{"formula": "LiAl(BO3)(OH)·H2O", "sg": "Cc", "xc": "ML-r2SCAN+rVV10", "hole mass [m_e]": 8.1}
{"formula": "Ca5Si2P6", "sg": "Pbam, orthorhombic", "xc": "ML-r2SCAN", "hole mass [m_e]": 0.60}
{"formula": "Cs2Ta3IO12", "sg": "P4332", "xc": "ML-r2SCAN", "hole mass [m_e]": 4.1}
{"formula": "Sr2GeTe3", "sg": "Pm, monoclinic", "xc": "ML-r2SCAN+rVV10", "hole mass [m_e]": 0.82}